# Properties predicted by machine learning for materials that may not exist (not calculations)

Crystal & Space group & Theory & Reflectance at 450 nm [%] \\
\hline
Ni2PdGe4 & R-3m & ML-r²SCAN & 54.8 \\
SrTiRh & P4/nmm & ML-r²SCAN & 41.6 \\
Mn$_{4}$V$_{15}$Cr$_{12}$Rh$_{4}$Au$_{5}$ & R-3m, no. 166 & ML-r²SCAN & 57.5 \\
Fe3B2 & P4/mbm & ML-r²SCAN & 49.9 \\
La$_{3}$Pd$_{4}$Ga$_{2}$ & C2/m, no. 12 & ML-r²SCAN & 43.2 \\
CaMgAgAu & F-43m & ML-r²SCAN & 74.6 \\
Zr$_{8}$Zn$_{12}$Pd$_{3}$Pt$_{3}$ & R3c, no. 161 & ML-r²SCAN & 50.4 \\
La$_{3}$NiZn$_{3}$ & Imm2, no. 44 & ML-r²SCAN & 57.0 \\
ordered Ta$_{0.5}$Nb$_{1.5}$Pt & Cmmm, no. 65 & ML-r²SCAN & 59.7 \\
YBaGa$_{2}$ & Pnma, no. 62 & ML-r²SCAN & 43.4 \\
CaAlSb & Pnma & ML-r2SCAN+rVV10 & 51.4 \\
Ca5SiAt4 & I4/m & ML-r2SCAN+rVV10 & 25.0 \\
Nb$_{14}$MoPt & P4/mmm, no. 123 & ML-r²SCAN & 58.2 \\
NbTiSi & Pnma, no. 62 & ML-r²SCAN & 49.6 \\
TiCa6Zn & C2/m & ML-r²SCAN & 55.2 \\
Mg$_{6}$Cu$_{5}$Au & Cmmm, no. 65 & ML-r²SCAN & 82.1 \\